Predictions of a model fitted to DFT for real and hypothetical materials (not simulated directly):

SrO₂(001) on top of cubic ZrO₂(111) was studied in ML-r2SCAN+rVV10 with HSE06 band edges, where its conduction offset (film less substrate) equals 0.86 eV.

Within ML-r2SCAN+rVV10 with HSE06 band edges, CdAs₂O₆(101̄0) on top of InS(100), coincidence cell 2 is found to have a conduction offset (film less substrate) of -0.26 eV.

Within ML-r2SCAN+rVV10 with HSE06 band edges, P3121 GeO2(10-10) on R-3c Fe2O3(01-12) is found to have a conduction offset (film less substrate) of 0.47 eV.

Within ML-r2SCAN+rVV10 with HSE06 band edges, Imma Zn2SnO4(100) [spinel (110)] on I-42d AgAlTe2(110) is found to have a conduction offset (film less substrate) of -1.33 eV.

Within ML-r2SCAN+rVV10 with HSE06 band edges, Ba₃In₂O₆(001) on top of MgAl₂C₂(101̄1) is found to have a conduction offset (film less substrate) of -2.64 eV.

RbN₃(112) on top of hexagonal MoS₂(0001) was studied in ML-r2SCAN+rVV10 with HSE06 band edges, where its conduction offset (film less substrate) equals 3.99 eV.

La₃TaO₇(100) on top of monoclinic BiVO₄(010) was studied in ML-r2SCAN+rVV10 with HSE06 band edges, where its conduction offset (film less substrate) equals 3.03 eV.

Within ML-r2SCAN+rVV10 with HSE06 band edges, TlBr(110) on top of AlInAs₂(100) [zincblende (110)] is found to have a conduction offset (film less substrate) of -1.07 eV.

P42/mnm TiO2(110) on I4/mmm Ba2ZrO4(001) was studied in ML-r2SCAN+rVV10 with HSE06 band edges, where its conduction offset (film less substrate) equals -3.08 eV.

Within ML-r2SCAN+rVV10 with HSE06 band edges, Cu₂GeS₃(010) on top of hexagonal MoTe₂(0001) is found to have a conduction offset (film less substrate) of -0.26 eV.

Within ML-r2SCAN+rVV10 with HSE06 band edges, Sc₂Se₃(001) on top of InP(100), coincidence cell 2 is found to have a conduction offset (film less substrate) of -0.34 eV.

SrCN₂(011̄2) on top of ZnGa₂Te₄(100) was studied in ML-r2SCAN+rVV10 with HSE06 band edges, where its conduction offset (film less substrate) equals 3.04 eV.